Surrogate-model predictions

Q: What does estimated r2SCAN+rVV10 give for tetragonal TiH2(101) covered by hexagonal WC(10-10)?
A: The ideal work of separation (W_sep) is 3.6 J m⁻².